interface between amorphous SmO0.91N0.39 and GaAs; ML-r²SCAN with hybrid band edges (remark: a learned potential made the glass; this method failed a lab check; 4f levels left out); conduction band offset (Sm1O0.91N0.39 relative to GaAs) 0.97 eV
Ba2As4NO3 in I4/mmm; ML-r²SCAN; B_0 56 GPa